Properties predicted by machine learning (not calculations).

We ran ML-r²SCAN+rVV10 on bilayer ZnSb2Se4 (remark: this method failed a lab check) and found that its separation energy per unit area is 0.318 J m⁻².
When bilayer LuSbSe<sub>4</sub> is calculated with ML-r²SCAN+rVV10 (remark: this method failed a lab check), the separation energy per unit area is 0.286 J m⁻².
When bilayer HfTe<sub>2</sub> is calculated with ML-r²SCAN+rVV10 (remark: this method failed a lab check), the separation energy per unit area is 0.310 J m⁻².
We ran ML-r²SCAN+rVV10 on bilayer CoCl2 (remark: this method failed a lab check) and found that its separation energy per unit area is 0.207 J m⁻².
We ran ML-r²SCAN+rVV10 on bilayer TiCl3 (group 151) (remark: this method failed a lab check) and found that its separation energy per unit area is 0.187 J m⁻².
When bilayer Mn<sub>3</sub>Te<sub>4</sub> is calculated with ML-r²SCAN+rVV10 (remark: this method failed a lab check), the separation energy per unit area is 0.505 J m⁻².
When bilayer TlNH3F3 is calculated with ML-r²SCAN+rVV10 (remark: this method failed a lab check), the separation energy per unit area is 0.520 J m⁻².
When bilayer GeI2 is calculated with ML-r²SCAN+rVV10 (remark: this method failed a lab check), the separation energy per unit area is 0.202 J m⁻².
We ran ML-r²SCAN+rVV10 on bilayer HfTeSe (remark: this method failed a lab check) and found that its separation energy per unit area is 0.287 J m⁻².
When bilayer AlTiSe is calculated with ML-r²SCAN+rVV10 (remark: this method failed a lab check), the separation energy per unit area is 0.398 J m⁻².
We ran ML-r²SCAN+rVV10 on bilayer MoSTe (remark: this method failed a lab check) and found that its separation energy per unit area is 0.346 J m⁻².
When bilayer NbFeTe<sub>4</sub> is calculated with ML-r²SCAN+rVV10 (remark: this method failed a lab check), the separation energy per unit area is 0.365 J m⁻².
When bilayer NiBr<sub>2</sub> is calculated with ML-r²SCAN+rVV10 (remark: this method failed a lab check), the separation energy per unit area is 0.220 J m⁻².
When bilayer CuGaP<sub>2</sub>Te<sub>6</sub> is calculated with ML-r²SCAN+rVV10 (remark: this method failed a lab check), the separation energy per unit area is 0.302 J m⁻².
When bilayer AgTe is calculated with ML-r²SCAN+rVV10 (remark: this method failed a lab check), the separation energy per unit area is 0.366 J m⁻².
We ran ML-r²SCAN+rVV10 on bilayer MnS<sub>2</sub> (remark: this method failed a lab check) and found that its separation energy per unit area is 0.301 J m⁻².